However they are worded, all statements below give machine-learned estimates of the named method's results, not calculations or measurements. Some random noise has been added.

For interstitial C placed at the amorphous Si0.9Ge0.1O2-on-Si(001) interface (remark: an idealized interface; a learned potential made the glass), we find the estimated r2SCAN segregation energy (best interface site versus semiconductor bulk, negative values favour pile-up) to be about -0.69 eV.
[estimated r2SCAN] The interfacial segregation energy for the Na (bcc)/Si(110) interface with the N_Si substitutional defect (remark: an idealized interface) is -2.3 eV.
Within the estimated r2SCAN approximation, the dopant segregation energy for Sr5Ge3 on SiGe(001) with Se substituting for Si at the interface (remark: an idealized interface) takes the value -1.0 eV.
For the dopant segregation energy of the Ag interstitial located at the Si(110)/MoNi3 boundary (remark: an idealized interface), estimated r2SCAN yields -2.2 eV.
In this work, the segregation energy (best interface site versus semiconductor bulk, negative values favour pile-up) for Sn on the Si sublattice at an interface site in the Sc5Sn3/Si(001) stack (remark: an idealized interface) at the estimated r2SCAN level is -0.3 eV.
With exchange and correlation described by estimated r2SCAN, the best-site segregation energy for the FeB4/Si(110) interface with Sn on a host lattice site (remark: an idealized interface) is -0.3 eV.
For the segregation energy (final minus initial energy as the dopant leaves the semiconductor interior for the best interface site) of interstitial O placed at the Sb-on-SiGe(001) interface (remark: an idealized interface), estimated r2SCAN yields about -0.5 eV.
Property: best-site segregation energy; system: B at an interstitial site at the buried interface of Mo-covered Si(111) (remark: an idealized interface); estimated r2SCAN value: -4.2 eV.
Note on the Fe_i defect at the Ge(001) face beneath a layer of amorphous Al2Si2O7 (remark: an idealized interface; a learned potential made the glass): segregation energy per atom (most stable interface position minus a position inside the semiconductor) with estimated r2SCAN is -1.4 eV.
